- barium telluride (Fm$\bar{3}$m, No. 225), $\mathrm{Sb_{Te}}$: ML-DFT-HSE06 (remark: further charges may be stable) charge-state transition level (0/1-) referenced to the VBM 1.01 eV
- Ba$_2$ZnO$_3$ (C2/c, No. 15), $\mathrm{F_{i}}$: an ML model of the study of a defect (r²SCAN, against HSE06's band edges) (remark: further charges may be stable) ΔE$_f$ of the defect at midgap under optimal growth conditions for its formation 0.62 eV
- Pt(100) deposited on SbI$_3$(10$\bar{1}$1): ML-r²SCAN+rVV10 with HSE06 band edges (remark: this method failed a lab check) n-type SBH 1.07 eV
- C$_{15}$H$_{12}$Br$_2$O (Cc, No. 9): ML-DFT-r2SCAN effective mass of a hole (m*$_h$) 8.5 m_e
- BaTiO$_3$–SrTi$_{0.5}$Hf$_{0.5}$O$_3$ heterointerface on CaZr$_{0.5}$Ge$_{0.5}$O$_3$(001): an ML model of a dielectric-dependent hybrid + SOC (remark: this method failed a lab check) valence band step from SrHf$_{0.5}$Ti$_{0.5}$O$_3$ to BaTiO$_3$ 0.57 eV
- alpha-gadolinium sesquisulfide: ML-DFT-HSE06 estimated VBM–CBM gap 1.35 eV
- Hf$_2$Au deposited on Ga$_2$AsP(001): ML-r²SCAN with HSE06 band edges (remark: this method failed a lab check) n-type SBH 0.84 eV
- BaO$_2$H$_2$(10$\bar{1}$) with an Y$_5$Si$_3$(0001) overlayer: ML-r²SCAN+rVV10 (remark: this method failed a lab check) work of separation W$_{sep}$ 1.39 J/m^2
- TlFe(PO4)2 (C2/m), (100) surface, from the bulk band edges: ML-DFT-HSE06 E$_{vac}$ − E$_{VBM}$ 9.87 eV
- film of CsAgO(101) on CrSi$_2$(10$\bar{1}$0): ML-r²SCAN+rVV10 with HSE06 band edges valence band step from CrSi$_2$ to CsAgO -1.82 eV
- AlSiO$_2$N (P1, No. 1): ML-r²SCANh (remark: without LO-TO splitting) highest optical phonon frequency at Γ 1081 1/cm
- SrO$_2$(001) with a MgSc$_2$S$_4$(110) overlayer: ML-r²SCAN+rVV10 (remark: this method failed a lab check) work of separation W$_{sep}$ 0.55 J/m^2
- Ba$_3$In$_2$Hg$_3$Te$_5$S$_4$ (P2, No. 3): ML-r²SCANh ε(0) 16.1
- Fe(110) on YF3(001) (β-YF3 structure): ML-r²SCAN+rVV10 with HSE06 band edges n-type SBH 3.90 eV
- a-ZrO$_2$-HfO$_2$-La$_2$O$_3$ (molar ratio 49.7:34.7:15.6): ML-r²SCAN with HSE06's shift (remark: a learned potential made the glass; this method failed a lab check) estimated E$_{Tauc}$ 5.27 eV
- a-Te$_{92}$Se$_4$Sb$_4$: ML-r²SCAN+rVV10 (remark: a learned potential made the glass) elastic modulus (E) 19.2 GPa
- Mo3RbTe3(110) (I-42m, No. 121): ML-DFT-r2SCAN adsorption energy of CH$_3$ calculated with the r²SCAN functional 1.14 eV
- lead sulfide (Fm$\bar{3}$m, No. 225), $\mathrm{Bi_{Pb}}$: ML-DFT-HSE06 (remark: further charges may be stable) charge-state transition level (1+/0) referenced to the VBM 0.80 eV
- LaAl$_3$Te$_6$ (P2$_1$/c, No. 14), $\mathrm{V_{Te}}$: ML-r²SCAN+rVV10 with HSE06 band edges (remark: further charges may be stable) charge-state transition level (0/1-) referenced to the VBM 1.54 eV
- C$_{16}$H$_{12}$O (I4/mmm, No. 139): ML-r²SCAN0 ΔH$_f$ -0.04 eV atom⁻¹
- bilayer CrSiTe3: ML-r²SCAN+rVV10 (remark: this method failed a lab check) ideal work of separation 0.274 J/m^2
- GeSiRu$_2$As$_4$O$_{13}$ (P2$_1$, No. 4): ML-DFT-HSE06 ε(0) 6.09
- Cu(001) on Mg2SiO4(100) (olivine structure): ML-r²SCAN+rVV10 with HSE06 band edges n-type SBH 3.30 eV
- Ta5InC2 (Immm), (015) surface: ML-DFT-r2SCAN work function φ 3.98 eV